Estimates for ideal, clean interfaces

Q: What does ML-r2SCAN+rVV10 give for Al(111)/ZrO2(−111) (baddeleyite structure) (remark: this method failed a lab check: a work of adhesion's change between two substrates)?
A: The interface separation energy is 0.97 J m⁻².

Q: What does ML-r2SCAN+rVV10 give for Na2Se(111) on a MgO2H2(0001) substrate?
A: The work of separation per unit area is 0.42 J m⁻².

Task: estimate the ML-r2SCAN+rVV10 result for P63/mmc Ti2AlC(0001) on Im-3m V(111).
Answer: work of separation per unit area 4.04 J m⁻²

Task: estimate the ML-r2SCAN+rVV10 result for YB2(10-10) on a Pd(100) substrate.
Answer: work of separation per unit area 4.73 J m⁻²

Task: estimate the ML-r2SCAN+rVV10 result for Cr3C(010) on a Ni3B(001) substrate.
Answer: work of separation per unit area 5.75 J m⁻²

Q: What does ML-r2SCAN+rVV10 give for AlAs(110) on a Ba3As2O8(01-12) substrate?
A: The work of separation per unit area is 1.37 J m⁻².

Q: What does ML-r2SCAN+rVV10 give for MgMoN2(10-12) on an Al4C3(0001) substrate?
A: The work of separation per unit area is 1.28 J m⁻².

Task: estimate the ML-r2SCAN+rVV10 result for P-6m2 TaN(10-10) on Fm-3m Mg2Si(110) (remark: this method failed a lab check: work of separation).
Answer: work of separation per unit area 1.49 J m⁻²

Task: estimate the ML-r2SCAN+rVV10 result for tetragonal YSi2(001) on a Ti3B4(001) substrate.
Answer: work of separation per unit area 3.14 J m⁻²

Task: estimate the ML-r2SCAN+rVV10 result for Li(110) on a PbS(100) substrate (remark: this method failed a lab check: work of separation).
Answer: work of separation per unit area 1.42 J m⁻²

Task: estimate the ML-r2SCAN+rVV10 result for HfB12(100) on a HfN(100) substrate.
Answer: work of separation per unit area 3.02 J m⁻²

Task: estimate the ML-r2SCAN+rVV10 result for RbAgO(110) on a Si(110) substrate.
Answer: work of separation per unit area 0.95 J m⁻²